Properties predicted by machine learning for possibly hypothetical materials (not simulated directly).

ML-HSE06 run on B2Ti2O7 in Fd-3m finished: εs = 86
ML-r2SCAN and HSE06 run on Cu7Sr2KO8 in P-1 finished: εs = 10.4